Machine-learning estimates, not calculations

* film of Pd3Te2(110) on Sr4P2O(110): estimated r2SCAN+rVV10 (remark: this method failed a lab check: work of separation) ideal work of separation 0.99 J/m2